Formula	Space group	Case	Method	Remark	Ionization energy [eV]
YIn3N4	Cm	(111) surface	ML-r2SCAN+rVV10	-	4.6
ordered Mg₀.₅Zn₀.₅Se	Pnma	(111) facet	ML-r2SCAN+rVV10	-	6.0
La₂H₄Se	Pm	(10-1) facet	ML-r2SCAN	-	5.1
WFeO3	R-3c	(10-14) surface	ML-r2SCAN+U	-	4.8
ZnAl₆As₄Se₄	F-43m	(110) facet	ML-r2SCAN+rVV10	-	5.8
AuGa₅Te₈	P-42m	(001) facet	ML-r2SCAN+rVV10	-	5.3
V₁₂CrO₁₈	Pna2₁	(011) facet	ML-r2SCAN	-	3.6
CaGdGaTiO6	P-1	(111) surface	ML-r2SCAN	-	6.3
ordered Ba₀.₅Sr₀.₅PbO₃	R3m	(11-20) facet	ML-r2SCAN+rVV10	-	6.5
Ra2PdO3	C2/c	(100) surface	ML-r2SCAN	-	2.1
Na₂Ti₄O₉	C2/m	(100) facet	ML-r2SCAN+rVV10	-	5.9
MgRu₂Se₅	Pmn2₁	(010) facet	ML-r2SCAN	-	4.7
Sc2BP3O12	P63/m	(10-11) surface	ML-r2SCAN	-	7.3
Cs₂HgSnS₄	C2/c	(001) facet	ML-r2SCAN	-	4.8
ScInTe3	C2/m	(11-1) surface	ML-r2SCAN	-	5.5
Li₄US₄	C2/m	(110) facet	ML-r2SCAN+rVV10	-	4.3
PbLiAsS₄	P-1	(011) facet	ML-r2SCAN+U	-	6.0
Li₃Bi₃Pt₃S₁₀	P2₁2₁2₁	(001) facet	ML-r2SCAN	-	5.4
Y₆Sn₅Se₁₀S₄	Amm2	(102) facet	ML-r2SCAN+D4	-	4.7
CsGdCdSe₃	Cmcm	(010) facet	ML-r2SCAN+rVV10	-	3.2
YHfNbO6	P2/c	(010) surface	ML-r2SCAN	-	7.7
RbMgAlSb₂	C2/m	(201) facet	ML-r2SCAN+rVV10	-	3.7
NaPt(SO₄)₂	C2/m	(010) facet	ML-r2SCAN	-	7.4
KAuS₂	I-42d	(100) facet	ML-r2SCAN+rVV10	-	5.5
ordered In₀.₅Ga₀.₅P	Pmn2₁	(010) facet	ML-r2SCAN+rVV10	-	5.4
MnBe₂N₂	P6₃/mmc	(0001) facet	ML-r2SCAN	-	3.3
Dy₃AsO₆	Cmc2₁	(110) facet	ML-r2SCAN	4f levels left out	5.1
Sr₃Ti₂O₇	I4/mmm	(001) facet	ML-r2SCAN	-	4.0
BaGeTe₃	C2/m	(40-1) facet	ML-r2SCAN+rVV10	-	4.9
Y₂MgSnO₆	P2₁/c	(10-1) facet	ML-r2SCAN	-	6.2
FeRh₁₅O₂₄	Pc	(100) facet	ML-r2SCAN+U	-	5.2
CaGa₄SiN₆	P2₁	(001) facet	ML-r2SCAN	-	4.5